Machine-learning estimates, not calculations

According to estimated r²SCAN+rVV10, PtGe2(010)/KBr(100) (remark: this method failed a lab check: work of separation) has a work of separation W_sep of 0.29 J/m2.
According to estimated r²SCAN+rVV10, Ta4N5(001)/Nb5Se4(100) has a work of separation W_sep of 0.83 J/m2.
At the estimated r²SCAN+rVV10 level, Cmcm YGe3(021) on Fm-3m AgBr(110) (remark: this method failed a lab check: work of separation) shows a work of separation W_sep of 1.17 J/m2.
According to estimated r²SCAN+rVV10, Pd3Sn(100)/Co2FeSi(110) has a work of separation W_sep of 3.71 J/m2.
According to estimated r²SCAN+rVV10, Au(001)/PtSi(111) (remark: this method has passed no lab check, and failed one on pairs that react) has a work of separation W_sep of 2.35 J/m2.
According to estimated r²SCAN+rVV10, Y2C(10-14)/Ba2ZnSb2(010) (remark: this method failed a lab check: work of separation) has a work of separation W_sep of 0.93 J/m2.
At the estimated r²SCAN+rVV10 level, Ti2C(111)/LaB6(111) shows a work of separation W_sep of 4.16 J/m2.
According to estimated r²SCAN+rVV10, VRh3(100)/SmSF(001) (remark: this method failed a lab check: work of separation) has a work of separation W_sep of 2.63 J/m2.
According to estimated r²SCAN+rVV10, Pm-3m LaPd3(100) on Fm-3m HfC(100) has a work of separation W_sep of 2.82 J/m2.
At the estimated r²SCAN+rVV10 level, LaRh(010)/TlBiS2(0001) (remark: this method failed a lab check: work of separation) shows a work of separation W_sep of 0.75 J/m2.
According to estimated r²SCAN+rVV10, Pm-3m Ti3AlN(110) on P4132 Mo3Al2C(110) has a work of separation W_sep of 4.66 J/m2.
At the estimated r²SCAN+rVV10 level, Pd3S(111)/Ti(0001) shows a work of separation W_sep of 4.78 J/m2.
According to estimated r²SCAN+rVV10, SrAgP(10-10)/Cu2CdSiTe4(001) has a work of separation W_sep of 0.77 J/m2.
According to estimated r²SCAN+rVV10, Ba2Nb5O9(001)/V8N(100) has a work of separation W_sep of 2.7 J/m2.
According to estimated r²SCAN+rVV10, Fe(110)/WB(112) (remark: this method has passed no lab check, and failed one on pairs that react) has a work of separation W_sep of 4.59 J/m2.
At the estimated r²SCAN+rVV10 level, Ti3AlN(110)/Lu2Ti2O7(110) (remark: this method failed a lab check: work of separation) shows a work of separation W_sep of 2.26 J/m2.
At the estimated r²SCAN+rVV10 level, ZnAs(010)/KLaO2(10-14) shows a work of separation W_sep of 0.83 J/m2.
According to estimated r²SCAN+rVV10, Cu(111)/GaSb(111)A (remark: this method failed a lab check: work of separation) has a work of separation W_sep of 1.67 J/m2.
At the estimated r²SCAN+rVV10 level, Pd(111) on Al-ended Ti3AlC2(0001) (312 MAX structure) (remark: this method has passed no lab check, and failed one on pairs that react) shows a work of separation W_sep of 4.67 J/m2.
At the estimated r²SCAN+rVV10 level, TiC(100)/MgPd(100) shows a work of separation W_sep of 3.25 J/m2.
According to estimated r²SCAN+rVV10, R-3m Y2C(10-14) on Cmcm ScSi(001) has a work of separation W_sep of 1.89 J/m2.
According to estimated r²SCAN+rVV10, Na(110)/Sr-terminated SrZrO3(010) (remark: this method failed a lab check: a work of adhesion's change between two substrates) has a work of separation W_sep of 0.51 J/m2.
At the estimated r²SCAN+rVV10 level, P63/mmc Cd(0001) on P2/c ScTaO4(010) (remark: this method failed a lab check: work of separation) shows a work of separation W_sep of 0.52 J/m2.
At the estimated r²SCAN+rVV10 level, LuIr2(110)/AlB2-type YSi2(10-11) shows a work of separation W_sep of 3.71 J/m2.